Approximate values: calculated results with some random noise added.

Our approximate r2SCAN with HSE06 band edges estimate of the hole injection barrier for an AuAl$_2$ contact on ZnO (0001) (remark: this method failed its lab check) is about 3.9 eV.
Going by approximate PBE0, the pairing energy (positive = bound) for $\mathrm{Sr_{Hf}}$ (q = -2) + $\mathrm{Cu_{i}}$ (q = -1) ⇌ ($\mathrm{Sr_{Hf}}$-$\mathrm{Cu_{i}}$) (q = -3) for the $\mathrm{Sr_{Hf}}$-$\mathrm{Cu_{i}}$ associate in monoclinic HfO$_2$ (#14) (remark: the host may rearrange around Sr_Hf–Cu_i(-3)) should be 0.36 eV.
Q: What is the approximate PBE0 (2-/3-) thermodynamic transition level above the valence band edge for the $\mathrm{Ca_{Hf}}$-$\mathrm{V_{O}}$ associate in monoclinic HfO$_2$ (remark: at or just beyond a band edge in HSE06)? A: 6.73 eV.
With exchange and correlation described by approximate r²SCAN, the GB segregation free energy for Ti with Ni in solid solution (550 K) is about -0.62 eV.
Property: impurity energy on the Ga sublattice in the first atomic plane of GaN, referenced to the principal interfacial site; system: Fe incorporated on Ga or In sites at the In$_{0.25}$Ga$_{0.75}$N/GaN(0001) heterojunction interface (at a coverage of 2.85 × 10¹⁴ atoms cm⁻²) (remark: a nearly equal site gives another shift); approximate HSE06 value: 0.0 eV.
Question: For the GaAs$_{0.0625}$Sb$_{0.9375}$–Al$_{0.1875}$Ga$_{0.8125}$As$_{0.25}$Sb$_{0.75}$ heterointerface on a (001) GaAs$_{0.125}$Sb$_{0.875}$ substrate, what is the ΔE$_c$ (second layer relative to the first layer) in approximate HSE06+SOC? Answer: 0.08 eV.
For migration of the $\mathrm{Zn_{Ir}}$–$\mathrm{V_{Ir}}$ pair in Ir (#225, fcc), approximate r²SCAN gives the activation energy of diffusion as about 4.13 eV.
Note that the approximate HSE06 maximum saddle-point energy of jumps in which the solute moves for C migration by the vacancy mechanism in GeO2 (P3121, α-quartz, on O's site, paired with a vacancy of O, charge -2) is 2.7 eV.
Modelling the $\mathrm{Al_{Hf}}$-$\mathrm{W_{Hf}}$ associate in ordered Hf$_{0.5}$Zr$_{0.5}$O$_2$ (#7, ordered alloy) (remark: some electrons of Al_Hf–W_Hf(-4) may be the host's own; Al_Hf–W_Hf(-4) may not be converged; some electrons of Al_Hf–W_Hf(-5) may be the host's own; Al_Hf–W_Hf(-5) may not be converged) with approximate HSE06, one finds that the (4-/5-) thermodynamic transition level below the conduction band edge is 0.30 eV.
For GeH on antimonene (remark: this method failed a lab check: barrier for holes), approximate r2SCAN+rVV10 with HSE06 band edges gives the ΔE$_v$ (bottom layer relative to the top layer) as 0.10 eV.
Entry for interstitial calcium diffusion in GaP (#216, zinc-blende, q=+2): approximate r²SCAN migration energy (E$_m$) for three-dimensional transport = about 1.5 eV.
If you need the pairing energy (positive = bound) for $\mathrm{Be_{Ga}}$ (q = 0) + $\mathrm{Fe_{Ga}}$ (q = 0) ⇌ ($\mathrm{Be_{Ga}}$-$\mathrm{Fe_{Ga}}$) (q = 0) for Be on Ga's site next to Fe on Ga's site in beta-Ga2O3 (C2/m), approximate HSE06 gives 0.22 eV.
Note that the approximate HSE06 site energy when replacing gallium in the second atomic layer of GaAs, with the main interface site taken as zero for Ge incorporated on Al or Ga sites at the AlAs/GaAs(001) heterojunction interface (at a coverage of 1.56 × 10¹⁴ atoms cm⁻²) is 0.0 eV.
Going by approximate HSE06, the shift of ΔE$_v$ and ΔE$_c$ (Si − Si$_{0.75}$Ge$_{0.25}$) for interstitial O at the Si/Si$_{0.75}$Ge$_{0.25}$(001) interface (at a coverage of 1.66 × 10¹⁴ atoms cm⁻²) (remark: the alloy is an ordered stand-in; a nearly equal site gives another shift) should be -0.06 eV.
What does approximate r2SCAN+rVV10 with HSE06 band edges give for the ΔE$_v$ (film relative to the substrate) of the K$_2$SiF$_6$ (111) [Fm$\bar{3}$m]/InSe (0001) [P6$_3$/mmc] heterojunction? -4.3 eV.
